Machine-learned estimates follow: all values approximate what the named method would give, and none is a calculation or measurement. Some random noise has been added.

The surrogate r2SCAN meta-GGA segregation energy (best interface site versus semiconductor bulk, negative values favour pile-up) for Al substituting for Si at the Si3Ge(001) face beneath a layer of Ga2O3 (remark: an idealized interface; a learned potential made the glass) is -0.7 eV.
Estimated interfacial segregation energy (energy at the preferred interface site, taking the semiconductor interior as zero) for Se substituting for Si at the interface of Si(111) with an overlayer of Mo3P (remark: an idealized interface) (surrogate r2SCAN meta-GGA): -2.1 eV.
When an interstitial Ta atom at the TaSn2 (relaxed from COD 1527604)/Si(100) interface (remark: an idealized interface) is treated with surrogate r2SCAN meta-GGA, the interface segregation energy (lowest-energy interface site minus semiconductor bulk site) is -2.5 eV.
For P on a host lattice site at the plane of contact between SnO2 and Si(100) (remark: an idealized interface; a learned potential made the glass), the segregation energy (dopant energy at the best interface site minus that inside the semiconductor) at the surrogate r2SCAN meta-GGA level of theory is -0.9 eV.
Based on surrogate r2SCAN meta-GGA, the solute segregation energy (energy with the dopant at its preferred interface site less that with it in the semiconductor) for the Mn interstitial located at the Si(100)/AuAl2 (fluorite type) boundary (remark: an idealized interface) is estimated at -1.8 eV.
In surrogate r2SCAN meta-GGA, the segregation energy (final minus initial energy as the dopant leaves the semiconductor interior for the best interface site) associated with the Fe_i defect at the plane of contact between YGe and Si(111) (remark: an idealized interface) is -1.7 eV.
The surrogate r2SCAN meta-GGA result for the dopant segregation energy (positive if the dopant prefers the semiconductor interior to every interface site) of the B_Si substitutional defect located at the SiGe(110)/K boundary (remark: an idealized interface) is -0.61 eV.
Surrogate r2SCAN meta-GGA puts the segregation energy (minimum dopant energy over interface sites minus its energy within the semiconductor) for the Ga-on-Si substitution at the Si(110) face beneath a layer of V3Si (A15) (remark: an idealized interface) at -0.8 eV.
According to surrogate r2SCAN meta-GGA, the solute segregation energy (energy with the dopant at its preferred interface site less that with it in the semiconductor) for an interstitial C atom at the interface between YGa6 and Si(111) (remark: an idealized interface) equals -2.3 eV.
When an extra Fe atom between lattice sites at the interface that Si(100) forms with TaSn2 (remark: an idealized interface) is treated with surrogate r2SCAN meta-GGA, the best-site segregation energy (interface minus semiconductor interior) is -1.85 eV.
This section concerns interstitial Hf at the junction of Ti2Pd3 (relaxed from COD 1522188) and Si(100) (remark: an idealized interface), whose segregation energy (dopant energy at the best interface site minus that inside the semiconductor) in surrogate r2SCAN meta-GGA is -2.64 eV.
With the surrogate r2SCAN meta-GGA functional, the bulk-to-interface segregation energy for the Be-on-Si substitution at the boundary between Si(111) and a film of Y (hcp) (remark: an idealized interface) works out to about -1.9 eV.
What does surrogate r2SCAN meta-GGA give for the dopant segregation energy (positive if the dopant prefers the semiconductor interior to every interface site) of the W interstitial at the boundary between Si(100) and a film of Rh (remark: an idealized interface)? -2.5 eV.
This section concerns an interstitial Ta atom at the buried interface of HfN0.52O1.22-covered SiGe(100) (remark: an idealized interface; a learned potential made the glass), whose interface segregation energy (referenced to the dopant inside the semiconductor, negative if the best interface site attracts it) in surrogate r2SCAN meta-GGA is -3.0 eV.
For reference, the surrogate r2SCAN meta-GGA segregation energy (energy change on moving the dopant from inside the semiconductor to its most stable interface site) for Pt at an interstitial site located at the Si(100)/La2O3 boundary (remark: an idealized interface; a learned potential made the glass) is about -0.6 eV.
